ML estimates:

ML-HSE06 gives Mn2V4Zn2SiO17 (No. 1) an estimated VBM–CBM gap of 2.83 eV.
ML-HSE06 gives indium(II) oxide (No. 189) an estimated VBM–CBM gap of 1.46 eV.
ML-HSE06 predicts that CsIn (No. 70) has an estimated VBM–CBM gap of 0.29 eV.
ML-HSE06 predicts that SrTh(VO4)2 (No. 59) has an estimated VBM–CBM gap of 4.87 eV.
ML-HSE06 predicts that Na4PoO4 (P-1) has an estimated VBM–CBM gap of 3.23 eV.
ML-HSE06 gives copper(II) hexafluoroantimonate (No. 2) an estimated VBM–CBM gap of 4.69 eV.
ML-HSE06 gives manganese gallium oxide (No. 9) an estimated VBM–CBM gap of 2.53 eV.
ML-HSE06+D3 predicts that mercury monobromide (No. 194) has an estimated VBM–CBM gap of 2.39 eV.
ML-HSE06 predicts that K2MgMnF6 (No. 123) has an estimated VBM–CBM gap of 5.61 eV.
ML-DD-r2SCANH gives Ba8BAs2C6N3 (No. 12) an estimated VBM–CBM gap of 1.68 eV.
ML-HSE06 predicts that KPaF6 (P42/mcm) has an estimated VBM–CBM gap of 6.79 eV.
ML-HSE06 gives Y8MnSc23O48 (No. 1) an estimated VBM–CBM gap of 3.32 eV.